Surrogate-model predictions:

LuNpO4 in P4/mmm by ML-r²SCAN → electronic contribution to the dielectric constant 6.24
BaCaGe8Pd6O24 in P1, #1 by ML-HSE06 → electronic contribution to the dielectric constant 3.77
Sr2PrZr2N5 in Fdd2, #43 by ML-r²SCAN → electronic contribution to the dielectric constant 7.79
CsRbH2Se2O8 in P2/c, #13 by ML-r²SCAN → electronic contribution to the dielectric constant 2.41
YSb4F13 in I-4, #82 by ML-HSE06 → electronic contribution to the dielectric constant 2.73
TiPa2O7 in P21/c by ML-HSE06 → electronic contribution to the dielectric constant 5.11
AgRhHfO4 in I-4, #82 by ML-HSE06 → electronic contribution to the dielectric constant 5.10
CaLa2O4 in P-4m2, #115 by ML-r²SCAN → high-frequency dielectric constant ε_∞ (r2SCAN) 4.02
GeSnS4 in I-4, #82 by ML-r²SCAN → electronic contribution to the dielectric constant 5.34
YAgSe2 in P212121, #19 by ML-r²SCAN → electronic contribution to the dielectric constant 7.75
MgMoS4 in P-1 by ML-r²SCAN → electronic contribution to the dielectric constant 5.84
Bi2W3O10(SeO3)2 in P42/m, #84 by ML-HSE06 → electronic contribution to the dielectric constant 4.52
In5Ga3Te20 in I-4, #82 by ML-r²SCAN → high-frequency dielectric constant ε_∞ (r2SCAN) 11.9
Na9Cu7O8 in Amm2, #38 by ML-r2SCAN+U and HSE06 → electronic contribution to the dielectric constant 3.43
Ba6Y2Co4O15 in P2/c, #13 by ML-r2SCAN+U and PBEsol+U → electronic contribution to the dielectric constant 5.14
ZnSn2F6 in P42/mnm, #136 by ML-r2SCAN+U and HSE06 → electronic contribution to the dielectric constant 2.90
Zn4As3H2SO6 in R3m, #160 by ML-r2SCAN and r2SCAN+rVV10 → electronic contribution to the dielectric constant 3.87
NaLiMgH4 in Imm2, #44 by ML-r²SCAN → high-frequency dielectric constant ε_∞ (r2SCAN) 3.25
Yb3CuF11 in C2/m, #12 by ML-HSE06 → electronic contribution to the dielectric constant 2.38
Ba4SeS3 in C2/m by ML-r²SCAN → high-frequency dielectric constant ε_∞ (r2SCAN) 4.50
K6Ni3Sb2Se4 in P3m1, #156 by ML-r²SCAN → high-frequency dielectric constant ε_∞ (r2SCAN) 7.23
Ce2Ac2O7 in Fd-3m, #227 by ML-r2SCAN0 → electronic contribution to the dielectric constant 4.11
Al5P3Te3 in Pmmm, #47 by ML-r2SCANh → electronic contribution to the dielectric constant 7.30
Ba2Sc2O5 in Ima2, #46 by ML-r²SCAN → high-frequency dielectric constant ε_∞ (r2SCAN) 3.99
Na2Ni3Ge3O10 in C2/c by ML-HSE06 → electronic contribution to the dielectric constant 3.26
CaCoSi4O10 in Ccce, #68 by ML-HSE06 → electronic contribution to the dielectric constant 2.49
MgZnSe2 in Pnma, #62 by ML-HSE06 → electronic contribution to the dielectric constant 4.97
Na2NHSO3 in Pccn, #56 by ML-r²SCAN → high-frequency dielectric constant ε_∞ (r2SCAN) 2.28
SrPbGeO4 in P212121 by ML-HSE06 → electronic contribution to the dielectric constant 3.80
C8H6O2 in P21/c, #14 by ML-r²SCAN → high-frequency dielectric constant ε_∞ (r2SCAN) 3.21
ZnSc3LuGa4TiO15 in P21, #4 by ML-r²SCAN → electronic contribution to the dielectric constant 4.29
Zn2GeTePbS3 in P-1 by ML-r²SCAN → high-frequency dielectric constant ε_∞ (r2SCAN) 8.7